Formula	Functional	Remark	Static dielectric constant
amorphous Si81Ta14B5 oxide	ML-r²SCAN	a learned potential made the glass	4.8
melt-quenched amorphous GaZnInOx (Ga:Zn:In = 42:30:28)	ML-r²SCAN	a learned potential made the glass	13
amorphous B43Ba37Si20 oxynitride with 44% N	ML-r²SCAN	a learned potential made the glass	10
melt-quenched amorphous Si0.65Al0.22Zr0.13O1.89	ML-r²SCAN	a learned potential made the glass	5.6
amorphous Zn56S36Mg6Ta2 oxide	ML-r²SCAN	a learned potential made the glass	9
melt-quenched amorphous tantalum titanium oxynitride (Ta0.56Ti0.44O1.658N0.415)	ML-r²SCAN	a learned potential made the glass	26
melt-quenched amorphous Se0.67Te0.26W0.07	ML-r²SCAN	a learned potential made the glass	16
melt-quenched amorphous Si0.42Zr0.32Al0.26O1.87	ML-r²SCAN	a learned potential made the glass	9
melt-quenched amorphous Si0.5La0.21Al0.18Sr0.11O1.7	ML-r²SCAN	a learned potential made the glass	10
melt-quenched amorphous Te0.91Ga0.09	ML-r²SCAN	a learned potential made the glass	35
melt-quenched amorphous Nb0.47La0.41Zr0.12O2.03	ML-r²SCAN	a learned potential made the glass	23
melt-quenched amorphous Hf0.52Si0.4Bi0.08O1.96	ML-r²SCAN	a learned potential made the glass	11
melt-quenched amorphous SiH (atomic ratio Si:H = 94:6, ρ = 2.243 g/cm³)	ML-r²SCAN	a learned potential made the glass	16
melt-quenched amorphous Ge0.38Te0.37S0.15Se0.1	ML-r²SCAN	a learned potential made the glass	19
melt-quenched amorphous Hf0.61Zr0.2Si0.19Ox	ML-r²SCAN	a learned potential made the glass	16
melt-quenched amorphous Hf0.61Ti0.27Zr0.12Ox	ML-r²SCAN	a learned potential made the glass	22
amorphous As70Zn18Si12 oxide	ML-r²SCAN	a learned potential made the glass	8
melt-quenched amorphous aluminum calcium silicon oxynitride (Al0.37Ca0.35Si0.28O0.875N0.393)	ML-r²SCAN	a learned potential made the glass	10
amorphous Sb49In34Zr17 oxide	ML-r²SCAN	a learned potential made the glass	16
amorphous Si46C49O5 at 2.305 g/cm³	ML-r²SCAN	a learned potential made the glass	10
melt-quenched amorphous Al0.63Si0.21Ba0.11Sr0.05O1.53	ML-r²SCAN	a learned potential made the glass	8
melt-quenched amorphous tungsten trioxide	ML-r²SCAN	a learned potential made the glass	13
amorphous Si86B9Zn5 oxynitride with 45% N	ML-r²SCAN	a learned potential made the glass	6.0
amorphous Si52B27Ca21 oxide	ML-r²SCAN	a learned potential made the glass	5.7